Estimates, from a fitted model

ML-estimated Debye temperature θ_D [K]
Mn₀.₄₆Au₀.₅₄ is 218
V₀.₇₈Ta₀.₂₂ is 306
Ba₂MgAl₃ [P6₃/mmc, #194] is 265
TaTlNi₂ is 192
Dy₀.₆Pr₀.₄ is 161
RbSi₂Au₃ is 187
Nb2SiC is 505
HfBe₂O₄ is 630